ML-r2SCAN+rVV10 with HSE06 band edges gives phosphorus incorporated on the silicon sublattice in SiSe<sub>2</sub> (silicon diselenide) in P2<sub>1</sub>/c, monoclinic (remark: further charges may be stable) an E(1+/0) - E<sub>VBM</sub> of 1.71 eV.
ML-r2SCAN meta-GGA gives Ca3PbSn4O12 in Pm a hole eff. mass of 2.16 mₑ.
ML-r2SCAN+rVV10 with HSE06 band edges predicts that a film of LiBr(110) on Gd<sub>2</sub>Sn<sub>2</sub>O<sub>7</sub>(110) (remark: 4f levels left out) has a ΔE<sub>v</sub> (LiBr relative to Gd<sub>2</sub>Sn<sub>2</sub>O<sub>7</sub>) of 0.66 eV.
ML-HSE06 hybrid DFT predicts that Ca3Mn4NiSn4F24 in P-1 has a high-frequency dielectric constant of 2.55.
ML-r2SCAN+rVV10 with HSE06 band edges predicts that Pm-3m RuAl(110) on I-4 ZnIn2Te4(001), fit 2 (remark: this method failed a lab check) has an electron injection barrier of 0.71 eV.
ML-r2SCAN meta-GGA gives Y<sub>3</sub>Zn<sub>26</sub>Pd<sub>3</sub>Pb<sub>3</sub> in P-62m, hexagonal a formation energy per atom of -0.24 eV atom⁻¹.
ML-r2SCAN meta-GGA gives Be4ZrN4 in P4/nbm (at 300 K) a lattice thermal conductivity without isotope scattering of 13.8 W m⁻¹ K⁻¹.
ML-r2SCAN meta-GGA gives Mg<sub>2</sub>Sn<sub>2</sub>As<sub>3</sub>P in C2, monoclinic an ε<sub>s</sub> of 11.8.
ML-HSE06 hybrid DFT gives amorphous Si9Sb14Te77 (remark: a learned potential made the glass) a predicted bandgap without tail states of 1.26 eV.
ML-r2SCAN meta-GGA gives Cd<sub>2</sub>GeP<sub>4</sub> in Pnma, orthorhombic (at 300 kelvin) a lattice thermal conductivity without isotope scattering of 4.9 W m⁻¹ K⁻¹.
ML-r2SCAN+rVV10 predicts that a HfN(100) contact to 1L-InSe has an unrelaxed work of adhesion of 2.21 J/m^2.
ML-r2SCAN meta-GGA predicts that Sc<sub>2</sub>N in P4<sub>2</sub>/mnm, tetragonal has a free-carrier plasma frequency of 3.21 eV.
ML-r2SCAN meta-GGA predicts that RuOCl2 in P21/c has an electron band mass of 5.0 mₑ.
ML-HSE06 hybrid DFT predicts that Au3O2F5 in P2/c has a predicted energy band gap of 3.07 eV.
ML-r2SCAN+rVV10 with HSE06 band edges gives P42/mnm MoO2(100) on Fddd BaAu2P4(001) (remark: this method failed a lab check) an electron injection barrier of 0.64 eV.
ML-r2SCAN+rVV10 with HSE06 band edges predicts that the LaPd<sub>3</sub>(111)/CaZrO<sub>3</sub>(001) interface (remark: this method failed a lab check) has an electron injection barrier of 1.60 eV.
ML-r2SCAN meta-GGA gives InRuTc(01-12) in P3m1, trigonal a surface energy γ of 1.59 J/m^2.
ML-r2SCAN meta-GGA predicts that the (131) surface of Ba3CeTh2As6 in C2/m has a surface energy γ of 0.60 J/m^2.
ML-r2SCAN meta-GGA predicts that CoSi on ZnS(110) has an interfacial energy γ of 2.08 J/m^2.
ML-r2SCAN meta-GGA gives EuLa<sub>2</sub>TaO<sub>7</sub> in Cmcm, orthorhombic a predicted energy band gap of 0.61 eV.
ML-r2SCAN meta-GGA gives the (001) surface of Sc10Sn4N3 in I4/mmm a surface energy γ of 0.71 J/m^2.
ML-r2SCAN meta-GGA predicts that LaZr<sub>3</sub>N<sub>2</sub> in P6<sub>3</sub>/mmc, hexagonal has a bulk modulus K of 124 GPa.
ML-HSE06+SOC predicts that CdSe/Hg0.125Zn0.875S on GaAs(001) (remark: this method failed a lab check) has a ΔE<sub>c</sub> (Hg<sub>0.125</sub>Zn<sub>0.875</sub>S relative to CdSe) of 0.67 eV.
ML-r2SCAN meta-GGA gives Fe6Mo5Ir in Immm a bulk modulus K of 217 GPa.